# Surrogate-model predictions

crystal & space group & case & method & remark & result \\
\hline
GaAs/Mg$_{0.8125}$Zn$_{0.1875}$S heterojunction, pseudomorphic on GaAs(001) & - & - & ML-HSE06 with spin–orbit coupling & this method failed a lab check & valence band discontinuity ΔE$_v$ (positive if higher in the first layer) 2.33 eV \\
amorphous Cu74Zr13Si9Ga4 oxide & - & - & ML-r2SCAN with HSE06's shift & a learned potential made the glass; this method failed a lab check & predicted Tauc optical gap 3.62 eV \\
TaS$_2$ contact to H-terminated diamond(110) & - & - & ML-r2SCAN meta-GGA & - & specific interface energy γ$_i$ 0.12 J m⁻² \\
SrSn6Ge4Te6S2 & P-1 & - & ML-r2SCAN+rVV10 & - & heat of formation -0.38 eV/atom \\
monoclinic YScW$_2$C$_3$ & Cm & - & ML-r2SCAN meta-GGA & - & B$_0$ 189 GPa \\
orthorhombic Li$_5$AlTe$_4$ & Pmmn & - & ML-r2SCAN, quasi-harmonic to first order & - & r²SCAN orientation-averaged coefficient of linear thermal expansion at 300 K 22.9 10⁻⁶/K \\
triclinic KNa$_2$GaSb$_2$S$_7$ & P$\bar{1}$ & - & ML-r2SCAN+rVV10 & - & electron band mass 1.21 m_e \\
bilayer of Ni$_2$PTe$_2$ & - & - & ML-r2SCAN+rVV10 & this method failed a lab check & interlayer separation energy 0.361 J m⁻² \\
orthorhombic BaTiSe$_3$ & C222$_1$ & - & ML-r2SCAN+rVV10 & - & predicted E$_g$ 0.00 eV \\
PdBi$_2$/WSSe monolayer (Se side down) junction & - & - & ML-r2SCAN+rVV10 & - & work of separation without relaxation 0.33 J m⁻² \\
AgTaO$_3$/Pb$_{0.5}$Sr$_{0.5}$SnO$_3$ heterojunction, pseudomorphic on BiScO$_3$(001) & - & - & an ML model of a dielectric-dependent hybrid with spin–orbit coupling & this method failed a lab check & conduction band discontinuity ΔE$_c$ (positive if higher in the second layer) 0.04 eV \\
non-crystalline Se$_{0.77}$Si$_{0.15}$Ge$_{0.08}$ & - & - & ML-HSE06 hybrid DFT & a learned potential made the glass & predicted energy gap excluding band tails 2.52 eV \\
YAs contact to Cd$_2$SeTe(110) & - & - & ML-r2SCAN meta-GGA & - & specific interface energy γ$_i$ -0.11 J m⁻² \\
orthorhombic In$_2$WO$_6$ & P2$_1$2$_1$2$_1$ & - & ML-r2SCAN meta-GGA & - & shear modulus G 64 GPa \\
KTmSe2 & R-3m & - & ML-r2SCAN meta-GGA & - & static relative permittivity 11.2 \\
Ca8Cu3Ni3 & F-43m & - & ML-r2SCAN meta-GGA & - & shear modulus G 16.4 GPa \\
MgAu(100) [Pm$\bar{3}$m] deposited on CrSi$_2$(10$\bar{1}$0) [P6$_2$22] & - & - & ML-r2SCAN+rVV10 & this method failed a lab check & work of interfacial separation 2.67 J m⁻² \\
ThN(100) [Fm$\bar{3}$m] on top of Sr$_2$B$_2$O$_5$(001) [P2$_1$/c] & - & - & ML-r2SCAN+rVV10 with HSE06 band edges & this method failed a lab check & Schottky barrier to the conduction band 0.78 eV \\
K(110) coating on Ga$_2$O$_3$(010) (β-gallia structure) & - & - & ML-r2SCAN+rVV10 with HSE06 band edges & - & Schottky barrier to the conduction band 0.51 eV \\
Pa-3 MgTe2(110) on P63/mmc InSe(0001) & - & - & ML-r2SCAN+rVV10 with HSE06 band edges & - & valence band discontinuity ΔE$_v$ (positive if higher in the film) 0.39 eV \\
orthorhombic Ca$_5$Pd$_2$Sn$_2$ & Cmce & - & ML-r2SCAN meta-GGA & - & plasma frequency 2.48 eV \\
orthorhombic AlPS & Pbcn & missing S atom & ML-HSE06 hybrid DFT & further charges may be stable & acceptor ionization energy (0/-) 1.86 eV \\
K$_3$AuO(110) [Pm$\bar{3}$m]/Y$_2$O$_3$(110) [Ia$\bar{3}$] heterojunction & - & - & ML-r2SCAN+rVV10 with HSE06 band edges & - & valence band discontinuity ΔE$_v$ (positive if higher in the film) 1.52 eV \\
tetragonal UPdSb$_2$ & P4/nmm & - & ML-r2SCAN meta-GGA & - & plasma frequency 2.74 eV \\